None of the values below was calculated or measured; each is a machine-learned estimate of what the named method would yield. Some random noise has been added.

Result for Al(111) bonded to B-terminated ZrB2(0001) with nitrogen at a dose of 4.9e14 cm^-2 in between (remark: not checked against measurements), surrogate DFT-r2SCAN level, work of separation: 2.03 J/m^2.
The interfacial segregation energy (energy at the preferred interface site, taking the semiconductor interior as zero) for the germanium-on-Si substitution at the buried interface of CuZn (relaxed from COD 9008814)-covered Si(111) (remark: an idealized interface), according to surrogate DFT-r2SCAN, is -0.36 eV.
For the segregation energy (energy change on moving the dopant from inside the semiconductor to its most stable interface site) of the molybdenum interstitial at the interface of Si(111) with an overlayer of Zr5Ge3 (remark: an idealized interface), surrogate DFT-r2SCAN yields about -2.81 eV.
Within the surrogate r2SCAN+rVV10 approximation, the work of separation for a film of Os(0001) on β-gallia-structured Ga2O3(100) with 8.5e14 chromium atoms per square centimetre at the interface (remark: this method failed a lab check: a work of adhesion's change between two substrates) takes the value 2.5 J/m^2.
Going by surrogate DFT-HSE06, the pairing energy (neutral pair from neutral constituents, energy cost of separating the pair) for La on Si's site next to Y on Si's site in diamond cubic Si (Fd-3m) should be 2.20 eV.
In the surrogate DFT-HSE06 description of La on Si's site next to interstitial Pd in diamond cubic Si (Fd-3m), the binding energy (positive if they attract) (between neutral defects) is 2.2 eV.
This section concerns a film of TiAl(101) on CaZrO3(001) with 5.4 atoms of oxygen per square nanometre at the interface (remark: not checked against measurements), whose relaxed film-substrate work of separation in surrogate DFT-r2SCAN is about 1.1 J/m^2.
In surrogate DFT-HSE06, the complex binding energy for neutral defects (positive means attraction) associated with the complex formed by nitrogen in an interstitial position and niobium in an interstitial position (N$_{\mathrm{i}}$–Nb$_{\mathrm{i}}$) in GaSb is 2.9 eV.
As for CuAu(101) deposited over 0.44 ML of phosphorus on Cu2O(111) (remark: not checked against measurements), the film-substrate work of separation (including relaxation, with the impurity remaining on the surface where it is more stable) with surrogate DFT-r2SCAN comes out at 0.8 J/m^2.
Entry for Ru_i-Ti_Si in diamond cubic Si (#227): surrogate DFT-HSE06 pair binding energy (neutral pair from neutral constituents, positive = bound) = 1.3 eV.
For an Ag–Ru defect pair (Ag_i–Ru_i) in Si-I, the pairing energy (neutral pair from neutral constituents, energy released on pairing) expected from surrogate DFT-HSE06 is about 0.07 eV.
The surrogate DFT-HSE06 data give the Eb (isolated defects minus complex) for neutral pair from neutral constituents for a vacancy of O next to interstitial O in HfSiO4 (I41/amd) as about 9.4 eV.
We report the surrogate DFT-r2SCAN interfacial segregation energy for the ruthenium interstitial at the buried interface of NbGe2-covered Si(110) (remark: an idealized interface) as -2.13 eV.
